Estimates for ideal, clean interfaces

Fm-3m HoS(100) on Aem2 Ta3S2(010) by surrogate r2SCAN+rVV10 => interfacial work of separation 0.8 J m-2